# Machine-learning estimates for known or invented materials

Task: estimate the ML-r²SCAN+rVV10 result for the SrSiP$_2$ (111) surface (P4$_1$2$_1$2).
Answer: ionization potential (IP) 4.34 eV

Task: estimate the ML-DFT-r2SCAN result for TiOs on Si(110).
Answer: interfacial energy 1.02 J/m2

Q: What does ML-r²SCAN+rVV10 give for fcc Cu(100)/orthorhombic AlGaN$_2$(110) [wurtzite (10-10)] (remark: this method failed a lab check)?
A: The ideal work of separation (W$_{sep}$) is 2.00 J/m2.

Task: estimate the ML-DFT-r2SCAN result for Ra3Sn6Ru2Se7 (P-31m).
Answer: electronic contribution to the dielectric constant from r2SCAN 11.5

Q: What does ML-DFT-r2SCAN give for Cu$_4$Y$_8$SrRa$_3$O$_{20}$ (Pm)?
A: The effective mass of a hole (m*$_h$) is 6.7 m_e.

Q: What does ML-DFT-r2SCAN give for Al$_7$RbSiGe$_3$O$_{19}$ (P6$_3$)?
A: The CBM effective mass is 0.46 m_e.

Q: What does ML-DFT-r2SCAN give for a pair of Zr_Ta and Ta_Zr antisite defects in Ta$_3$ZrC$_4$ (C2/m) (charge: 0)?
A: The energy cost of swapping two nearby atoms is -0.12 eV.

Task: estimate the ML-r²SCAN+rVV10 result for Si$_{27}$Zn$_{14.6}$O$_{38}$N$_{20.4}$ glass (remark: a learned potential made the glass).
Answer: energy of formation -1.92 eV atom⁻¹

Task: estimate the ML-DFT-r2SCAN result for the (010) surface of ThGe (Pnma).
Answer: vacuum work function 3.02 eV

Task: estimate the ML-DFT-r2SCAN result for AgSr$_3$O$_6$ (P2/m) (at a temperature of 300 K).
Answer: κ$_{lat}$ without phonon-isotope scattering 3.4 W/(m·K)

Q: What does ML-DFT-HSE06 give for PaNaRb$_2$Te$_4$ (P2/m)?
A: The predicted band gap is 1.56 eV.

Q: What does ML-r²SCAN+rVV10 give for NiGe(011) with a Li(110) overlayer (remark: this method failed a lab check)?
A: The separation work is 2.20 J/m2.